Properties predicted by machine learning for known or invented materials:

When amorphous Ta57Al25Ti18 oxide is calculated with ML-r²SCAN with HSE06's shift (remark: a learned potential made the glass; this method failed a lab check), the predicted Eg (Tauc) is 4.5 eV.
We ran ML-r²SCAN with HSE06's shift on amorphous Ge17In40Se43 (remark: a learned potential made the glass; this method failed a lab check) and found that its predicted Eg (Tauc) is 0.5 eV.
When amorphous Al43B42Y15 oxide is calculated with ML-r²SCAN with HSE06's shift (remark: a learned potential made the glass; this method failed a lab check), the predicted Eg (Tauc) is 6.5 eV.
When amorphous silicon zirconium lanthanum oxide (Zr/(Si+Zr+La) = 0.18, La/(Si+Zr+La) = 0.03) is calculated with ML-r²SCAN with HSE06's shift (remark: a learned potential made the glass; this method failed a lab check), the predicted Eg (Tauc) is 6.0 eV.
We ran ML-r²SCAN with HSE06's shift on amorphous AlTiTaOx (Al:Ti:Ta = 52:33:15) (remark: a learned potential made the glass; this method failed a lab check) and found that its predicted Eg (Tauc) is 4.3 eV.
When amorphous Si–As–Se–S (26 at.% Si, 5 at.% As, 43 at.% Se and 26 at.% S) is calculated with ML-r²SCAN with HSE06's shift (remark: a learned potential made the glass; this method failed a lab check), the predicted Eg (Tauc) is 2.4 eV.
We ran ML-r²SCAN with HSE06's shift on amorphous La54Al29Zr17 oxide (remark: a learned potential made the glass; this method failed a lab check) and found that its predicted Eg (Tauc) is 5.4 eV.
We ran ML-r²SCAN with HSE06's shift on amorphous Hf58Y21Al21 oxide (remark: a learned potential made the glass; this method failed a lab check) and found that its predicted Eg (Tauc) is 5.6 eV.
When amorphous Ta71Ti15P14 oxide is calculated with ML-r²SCAN with HSE06's shift (remark: a learned potential made the glass; this method failed a lab check), the predicted Eg (Tauc) is 4.5 eV.
We ran ML-r²SCAN with HSE06's shift on amorphous zirconium tantalum niobium oxide (Ta/(Zr+Ta+Nb) = 0.15, Nb/(Zr+Ta+Nb) = 0.09) (remark: a learned potential made the glass; this method failed a lab check) and found that its predicted Eg (Tauc) is 4.6 eV.
We ran ML-r²SCAN with HSE06's shift on amorphous Mn–Te–S (39 at.% Mn, 30 at.% Te and 31 at.% S) (remark: a learned potential made the glass; this method failed a lab check) and found that its predicted Eg (Tauc) is 1.3 eV.
When amorphous TiBLaOx (Ti:B:La = 67:20:13) is calculated with ML-r²SCAN with HSE06's shift (remark: a learned potential made the glass; this method failed a lab check), the predicted Eg (Tauc) is 4.2 eV.